# Machine-learning estimates (not simulated directly)

compound; space group; system; theory; result
tetragonal Be₄ZnS₅ (121); I4̄; from the bulk band edges; ML-HSE06; E_vac − E_VBM 7.0 eV
tetragonal Ni₂ZrMg; P4/mmm; -; ML-r²SCAN; plasma frequency 5.2 eV
cubic In₇Zn (110); Fm3̄m; -; an ML model of the study of adsorption in HSE06 (starting from r²SCAN's structures); energy of hydrogen adsorption with the Heyd–Scuseria–Ernzerhof (HSE06) functional 0.4 eV
WMoO6; Fm-3m; -; ML-GGA-PBEsol; estimated Eg 0.3 eV